Learned estimates of DFT results for real and hypothetical materials (not simulated directly)

Crystal & Symmetry & Method & ω$_{p}$ [eV] \\
\hline
cubic Sc$_{4}$GaS$_{8}$ & F$\bar{4}$3m & ML-DFT (r2SCAN) & 1.69 \\
cubic Sr$_{5}$Mg$_{25}$Ni$_{14}$Pd$_{21}$ & I$\bar{4}$3m & ML-DFT (r2SCAN) & 2.77 \\
orthorhombic In$_{3}$AsTe$_{2}$ & Immm & ML-DFT (r2SCAN) & 5.76 \\
tetragonal YCuB$_{4}$ & I4$_{1}$/acd & ML-DFT (r2SCAN) & 3.15 \\
orthorhombic GaAg$_{6}$In$_{5}$ & Cmmm & ML-DFT (r2SCAN) & 7.56 \\
monoclinic Y$_{4}$GeSeS$_{2}$ & P2/m & ML-DFT (r2SCAN) & 4.15 \\
rhombohedral CuCo$_{2}$In$_{5}$ & R$\bar{3}$ & ML-DFT (r2SCAN) & 2.67 \\
rhombohedral TiTlH & R$\bar{3}$m & ML-r2SCAN+rVV10 & 3.95 \\
orthorhombic Pt$_{3}$In$_{2}$Sn & Cmcm & ML-DFT (r2SCAN) & 5.88 \\
Sr2Ru2Ga & Immm & ML-DFT (r2SCAN) & 4.28 \\
triclinic ZnTiB$_{3}$ & P$\bar{1}$ & ML-DFT (r2SCAN) & 3.81 \\
Sc2HfN3 & I4mm & ML-DFT (r2SCAN) & 5.39 \\